Machine-learning estimates, not calculations

| Formula | Functional | Remark | Result |
|---|---|---|---|
| P63/mmc Ru(0001) on Ccce AuSn4(110) | ML-predicted r2SCAN+rVV10 | - | work of separation per unit area 2.62 J m-2 |
| tetragonal CuAl2(110) on rhombohedral GeSb2Te4(0001) | ML-predicted r2SCAN+rVV10 | this method failed a lab check: work of separation | work of separation per unit area 0.65 J m-2 |
| cubic RhSi(100) on orthorhombic SrZnO2(101) | ML-predicted r2SCAN+rVV10 | this method failed a lab check: work of separation | work of separation per unit area 1.34 J m-2 |
| Pt3Sn(111)/K-terminated KMgF3(001) (cubic perovskite type) interface | ML-predicted r2SCAN+rVV10 | this method failed a lab check: a work of adhesion's change between two substrates | interface separation energy 0.39 J m-2 |
| Os(0001)/CaMoO4(112) (scheelite type) interface | ML-predicted r2SCAN+rVV10 | this method failed a lab check: a work of adhesion's change between two substrates | interface separation energy 0.96 J m-2 |
| cubic TmAu(100) on tetragonal Fe2B(001) | ML-predicted r2SCAN+rVV10 | - | work of separation per unit area 4.19 J m-2 |
| Cmcm ZrSi2(021) on R3m NiS(11-20) | ML-predicted r2SCAN+rVV10 | - | work of separation per unit area 2.1 J m-2 |
| body-centered cubic Na(110) on rhombohedral Ni3Se2(10-11) | ML-predicted r2SCAN+rVV10 | - | work of separation per unit area 1.12 J m-2 |
| hexagonal Pt2Ge(10-11) on tetragonal NbAs(001) | ML-predicted r2SCAN+rVV10 | - | work of separation per unit area 3.96 J m-2 |
| R-3 ZnSnF6(01-12) on Cmcm InPO4(011) | ML-predicted r2SCAN+rVV10 | - | work of separation per unit area 0.99 J m-2 |
| rhombohedral Bi(01-12) on hexagonal Ti3Se4(10-10) | ML-predicted r2SCAN+rVV10 | - | work of separation per unit area 0.91 J m-2 |
| inverse perovskite Ti3AlN(100) on tetragonal BaWO4(001) | ML-predicted r2SCAN+rVV10 | this method failed a lab check: work of separation | work of separation per unit area 1.37 J m-2 |
| P-Ti3AlC(100) on monoclinic As2Se3(010) | ML-predicted r2SCAN+rVV10 | this method failed a lab check: work of separation | work of separation per unit area 2.46 J m-2 |
| tetragonal SrS2(112) on cubic AgBr(100) | ML-predicted r2SCAN+rVV10 | - | work of separation per unit area 0.72 J m-2 |
| body-centered cubic Na(110) on orthorhombic inverse perovskite Sr3SiO(100) | ML-predicted r2SCAN+rVV10 | this method failed a lab check: work of separation | work of separation per unit area 0.44 J m-2 |
| rhombohedral KErS2(10-14) on cubic BeS(110) | ML-predicted r2SCAN+rVV10 | - | work of separation per unit area 0.38 J m-2 |
| β-Co(110) on cubic SrF2(110) | ML-predicted r2SCAN+rVV10 | this method failed a lab check: work of separation | work of separation per unit area 0.54 J m-2 |
| α-V3S(110) on B2 PrHg(110) | ML-predicted r2SCAN+rVV10 | - | work of separation per unit area 2.09 J m-2 |
| monoclinic MgWO4(110) on rhombohedral Ba3W2O9(01-12) | ML-predicted r2SCAN+rVV10 | - | work of separation per unit area 0.77 J m-2 |
| Y(0001)/Ni2Si(100) (Co2Si type) interface | ML-predicted r2SCAN+rVV10 | this method has passed no lab check, and failed one on pairs that react | interface separation energy 3.62 J m-2 |
| body-centered cubic W(100) on trigonal GeO2(10-11) | ML-predicted r2SCAN+rVV10 | this method failed a lab check: work of separation | work of separation per unit area 3.4 J m-2 |
| body-centered cubic V(110) on calcium ferrite-type SrIn2O4(101) | ML-predicted r2SCAN+rVV10 | this method failed a lab check: work of separation | work of separation per unit area 2.95 J m-2 |
| trigonal La2O3(0001) on α-GaF3(10-14) | ML-predicted r2SCAN+rVV10 | - | work of separation per unit area 1.92 J m-2 |
| cubic Laves phase NdMg2(111) on rhombohedral PtTe(0001) | ML-predicted r2SCAN+rVV10 | - | work of separation per unit area 2 J m-2 |